Estimates, from a fitted model

ML-estimated thermal conductivity [W/(cm K)]:
Cu₄Tb₂Te₇ 0.079
CdF (cadmium monofluoride) 0.046
As₂Ba₂CuO₈ 0.026
Cs3Bi0.05Sb1.95I6Cl3 0.0026
orthorhombic DyHO₂ (Pnma) 0.032
KS₄Tb 0.018
AlCoO₃ 0.11
NPtSc 0.14
CsLi₅Te₃ 0.016
rhombohedral AsSeY₂ (R3̄m) 0.24
Br₃F₆SbTe 0.008
Mg₂Ge₀.₄₁Si₀.₅₉ 0.040
GaAs₀.₁₇Sb₀.₈₃ 0.10
HfH6O3F4 0.014
cubic BiBr₆KRb₂ (Fm3̄m) 0.0036
AgH₆Li₄ 0.09
C2Fe2O7 0.09
F₅K₂MnRb 0.015
K2Rb2Ce2PdSe6 0.009
Eu0.8Ni0.2O 0.024
Rb₂MnP₂S₅.₉₅Se₀.₀₅ 0.011
Ca0.06Sr0.94F2 0.048
Bi₂Cl₃I₆K₃ 0.0028
AlNaO₈Sn₃ 0.042